Surrogate-model predictions

We ran ML-r2SCAN+rVV10 on hexagonal tantalum diboride (10-11) grown on cubic lead sulfide (100) (remark: this method failed a lab check: work of separation) and found that its work of separation is 1.25 J m⁻².

We ran ML-r2SCAN+rVV10 on P63/mmc BN(0001) on P-3c1 Mg4Ta2O9(0001) and found that its work of separation is 0.53 J m⁻².

We ran ML-r2SCAN+rVV10 on P4/mmm Sr2Nb5O9(001) on P63/mmc YCuO2(11-20) (remark: this method failed a lab check: work of separation) and found that its work of separation is 1.64 J m⁻².

When body-centered tetragonal indium (110) grown on rhombohedral molybdenum disulfide (0001) is calculated with ML-r2SCAN+rVV10 (remark: this method failed a lab check: work of separation), the work of separation is 0.39 J m⁻².

When rock-salt protactinium nitride (100) grown on cubic Ir3Ge7 (100) is calculated with ML-r2SCAN+rVV10, the work of separation is 2.57 J m⁻².

When monoclinic molybdenum dioxide (010) grown on orthorhombic platinum tetrafluoride (010) is calculated with ML-r2SCAN+rVV10 (remark: this method failed a lab check: work of separation), the work of separation is 1.7 J m⁻².

We ran ML-r2SCAN+rVV10 on hexagonal lithium phosphide (10-10) grown on orthorhombic barium hydride (100) and found that its work of separation is 0.64 J m⁻².

When hexagonal PtSn (10-10) grown on 1T-PtTe2 (0001) is calculated with ML-r2SCAN+rVV10, the work of separation is 0.67 J m⁻².

When Pnma CaZrO3(010) on P4/nmm LiOH(001) is calculated with ML-r2SCAN+rVV10, the work of separation is 0.88 J m⁻².

When tetragonal titanium aluminide (001) grown on orthorhombic Bi2TeO5 (100) is calculated with ML-r2SCAN+rVV10 (remark: this method failed a lab check: work of separation), the work of separation is 3.93 J m⁻².

We ran ML-r2SCAN+rVV10 on tetragonal titanium trialuminide (001) grown on monoclinic Ni3Sn4 (001) and found that its work of separation is 2.8 J m⁻².

When I-42d MgGeP2(100) on Fm-3m PbS(110) is calculated with ML-r2SCAN+rVV10, the work of separation is 0.55 J m⁻².

When bcc cesium (100) grown on CsCl-type TmTl (111) is calculated with ML-r2SCAN+rVV10, the work of separation is 0.83 J m⁻².

When Ba(110) on TiC(001) (rock salt structure) is calculated with ML-r2SCAN+rVV10 (remark: this method has passed no lab check, and failed one on pairs that react), the work of separation is 1.38 J m⁻².

When B2 VTc (100) grown on cubic TiPtSn (100) is calculated with ML-r2SCAN+rVV10 (remark: this method failed a lab check: work of separation), the work of separation is 3.36 J m⁻².

When tetragonal cadmium germanium arsenide (110) grown on cubic ruthenium monosilicide (110) is calculated with ML-r2SCAN+rVV10, the work of separation is 1.9 J m⁻².

We ran ML-r2SCAN+rVV10 on hexagonal cobalt (0001) grown on cuprite cuprous oxide (110) (remark: this method failed a lab check: work of separation) and found that its work of separation is 2.23 J m⁻².

We ran ML-r2SCAN+rVV10 on hexagonal niobium nitride (10-10) grown on tetragonal TiGa3 (001) and found that its work of separation is 2.79 J m⁻².

We ran ML-r2SCAN+rVV10 on orthorhombic nickel monosilicide (011) grown on wurtz-stannite Cu2HgSiSe4 (010) (remark: this method failed a lab check: work of separation) and found that its work of separation is 0.93 J m⁻².

We ran ML-r2SCAN+rVV10 on Pd(001) on Mo2C(101) (ζ-Fe2N structure) (remark: this method has passed no lab check, and failed one on pairs that react) and found that its work of separation is 4.04 J m⁻².

We ran ML-r2SCAN+rVV10 on Pnma ZrPtGe(001) on I4/mmm Ba2ZnN2(101) (remark: this method failed a lab check: work of separation) and found that its work of separation is 2.05 J m⁻².

We ran ML-r2SCAN+rVV10 on P41212 TeO2(100) on R-3m KLaO2(10-14) and found that its work of separation is 0.73 J m⁻².

When orthorhombic platinum digermanide (110) grown on orthorhombic platinum monogermanide (101) is calculated with ML-r2SCAN+rVV10, the work of separation is 1.99 J m⁻².

When P63/mmc V2AlC(0001) on Fm-3m ErAs(100) is calculated with ML-r2SCAN+rVV10, the work of separation is 2.76 J m⁻².